{"compound": "amorphous As65Mg31Ga4 oxide", "method": "ML-r2SCAN", "remark": "a learned potential made the glass", "εs": 8.9}
{"compound": "a-B0.438C0.094N0.469:H (36 at.% H, mass density 2.002 g cm⁻³)", "method": "ML-r2SCAN", "remark": "a learned potential made the glass", "εs": 5.45}
{"compound": "a-Hf-Si-Zr-O-N (cation ratio Hf:Si:Zr = 72:15:13, N/(N+O) = 0.47)", "method": "ML-r2SCAN", "remark": "a learned potential made the glass", "εs": 22.3}
{"compound": "amorphous Nb59Ni41 oxide", "method": "ML-r2SCAN", "remark": "a learned potential made the glass", "εs": 20.0}
{"compound": "amorphous Zn41Te35In24 oxide", "method": "ML-r2SCAN", "remark": "a learned potential made the glass", "εs": 15.8}
{"compound": "amorphous Ag81Zr19 oxynitride with 12% N", "method": "ML-r2SCAN", "remark": "a learned potential made the glass", "εs": 19.0}
{"compound": "amorphous Si70Ir26Mg4 oxynitride with 67% N", "method": "ML-r2SCAN", "remark": "a learned potential made the glass", "εs": 10.1}
{"compound": "a-HfZrPbGeOx (Hf:Zr:Pb:Ge = 49:22:15:14)", "method": "ML-r2SCAN", "remark": "a learned potential made the glass", "εs": 18.7}
{"compound": "amorphous silicon germanium oxide (Ge/(Si+Ge) = 0.38)", "method": "ML-r2SCAN", "remark": "a learned potential made the glass", "εs": 4.38}
{"compound": "a-HfBYSiOx (Hf:B:Y:Si = 79:12:6:3)", "method": "ML-r2SCAN", "remark": "a learned potential made the glass", "εs": 16.9}
{"compound": "a-Sn–Ge–S (14 at.% Sn, 24 at.% Ge and 62 at.% S)", "method": "ML-r2SCAN", "remark": "a learned potential made the glass", "εs": 10.7}
{"compound": "a-ZrBaOx (Zr:Ba = 59:41)", "method": "ML-r2SCAN", "remark": "a learned potential made the glass", "εs": 18.1}
{"compound": "amorphous Nb55Si45 oxynitride with 50% N", "method": "ML-r2SCAN", "remark": "a learned potential made the glass", "εs": 17.2}
{"compound": "a-HfScMgTiOx (Hf:Sc:Mg:Ti = 55:24:15:6)", "method": "ML-r2SCAN", "remark": "a learned potential made the glass", "εs": 19.2}
{"compound": "a-HfTiAlOx (Hf:Ti:Al = 67:22:11)", "method": "ML-r2SCAN", "remark": "a learned potential made the glass", "εs": 19.8}
{"compound": "amorphous Sn47Zr22In21Ta10 oxide", "method": "ML-r2SCAN", "remark": "a learned potential made the glass", "εs": 16.9}
{"compound": "a-SiPBOx (Si:P:B = 71:22:7)", "method": "ML-r2SCAN", "remark": "a learned potential made the glass", "εs": 3.99}
{"compound": "amorphous Nb54Co22W17Si7 oxide", "method": "ML-r2SCAN", "remark": "a learned potential made the glass", "εs": 15.7}
{"compound": "a-Si-La-B-Al-O-N (cation ratio Si:La:B:Al = 78:9:9:4, N/(N+O) = 0.62)", "method": "ML-r2SCAN", "remark": "a learned potential made the glass", "εs": 8.7}
{"compound": "a-ZrTaAlYOx (Zr:Ta:Al:Y = 54:25:17:4)", "method": "ML-r2SCAN", "remark": "a learned potential made the glass", "εs": 19.8}
{"compound": "a-TiPbOx (Ti:Pb = 58:42)", "method": "ML-r2SCAN", "remark": "a learned potential made the glass", "εs": 27.5}
{"compound": "a-TiNbHfOx (Ti:Nb:Hf = 59:31:10)", "method": "ML-r2SCAN", "remark": "a learned potential made the glass", "εs": 27.6}
{"compound": "amorphous B55La24Si11Ti10 oxide", "method": "ML-r2SCAN", "remark": "a learned potential made the glass", "εs": 10.3}
{"compound": "a-Ge–As–Se (37 at.% Ge, 29 at.% As and 34 at.% Se)", "method": "ML-r2SCAN", "remark": "a learned potential made the glass", "εs": 17.3}